A fitted model's guesses for materials that may not exist

We ran ML-r2SCAN+rVV10 on monoclinic Lu$_{2}$InTeSO$_{2}$ [Pm] and found that its mean lattice thermal conductivity with one isotope of each element at 300 K by the Boltzmann equation in r2SCAN is 3.15 W/(m K). When BaSrMgSb2 [Cmc21] (at 300 K) is calculated with ML-r2SCAN+rVV10, the isotopically pure lattice thermal conductivity is 1.94 W/(m K). We ran ML-DFT-r2SCAN on TiRhBi [F-43m] (at 300 K) and found that its isotopically pure lattice thermal conductivity is 12.3 W/(m K). We ran ML-DFT-r2SCAN on Li2SrP2 [I4/mmm] (temperature: 300) and found that its mean lattice thermal conductivity with one isotope of each element at 300 K by the Boltzmann equation in r2SCAN is 4.2 W/(m K). We ran ML-DFT-r2SCAN on Ca2P3H [C2/c] (at 300 K) and found that its isotopically pure lattice thermal conductivity is 2.89 W/(m K). We ran ML-DFT-r2SCAN on orthorhombic lead calcium tungsten oxide Pb$_{2}$CaWO$_{6}$ [Pnma] (temperature: 300) and found that its mean lattice thermal conductivity with one isotope of each element at 300 K by the Boltzmann equation in r2SCAN is 0.88 W/(m K). When monoclinic Ba$_{11}$Na$_{8}$In$_{6}$Sb$_{12}$P$_{4}$ [C2/c] (at 300 kelvin) is calculated with ML-r2SCAN+rVV10, the isotopically pure lattice thermal conductivity is 0.78 W/(m K). We ran ML-DFT-r2SCAN on rhombohedral YGa$_{3}$(BO$_{3}$)$_{4}$ [R32] (at 300 kelvin) and found that its isotopically pure lattice thermal conductivity is 5.1 W/(m K). When monoclinic strontium tungsten nitride SrWN$_{3}$ [C2/m] (at 300 kelvin) is calculated with ML-DFT-r2SCAN, the isotopically pure lattice thermal conductivity is 7.0 W/(m K). We ran ML-r2SCAN+rVV10 on tetragonal PbTeS$_{3}$ [P4$_{1}$] and found that its mean lattice thermal conductivity with one isotope of each element at 300 K by the Boltzmann equation in r2SCAN is 0.57 W/(m K). We ran ML-r2SCAN+rVV10 on trigonal calcium magnesium antimonide CaMg$_{5}$Sb$_{4}$ [P$\bar{3}$m1] (at 300 kelvin) and found that its isotopically pure lattice thermal conductivity is 1.71 W/(m K). We ran ML-r2SCAN+rVV10 on triclinic Ca$_{12}$Te$_{15}$Mo$_{3}$RhS$_{5}$ [P$\bar{1}$] (at 300 kelvin) and found that its isotopically pure lattice thermal conductivity is 0.99 W/(m K). We ran ML-r2SCAN+rVV10 on cubic Cs$_{4}$GeS$_{4}$ [P$\bar{4}$3n] (temperature: 300) and found that its mean lattice thermal conductivity with one isotope of each element at 300 K by the Boltzmann equation in r2SCAN is 0.45 W/(m K). We ran ML-r2SCAN+U on monoclinic lanthanum manganese iron oxide LaMn$_{3}$Fe$_{4}$O$_{12}$ [Cc] (at 300 kelvin) and found that its isotopically pure lattice thermal conductivity is 5.0 W/(m K). We ran ML-r2SCAN+rVV10 on cubic strontium zinc sulfide Sr$_{3}$ZnS$_{4}$ [P$\bar{4}$3m] (at 300 kelvin) and found that its isotopically pure lattice thermal conductivity is 3.2 W/(m K). We ran ML-DFT-r2SCAN on orthorhombic CuGaSeTe [I2$_{1}$2$_{1}$2$_{1}$] (at 300 kelvin) and found that its isotopically pure lattice thermal conductivity is 7.7 W/(m K).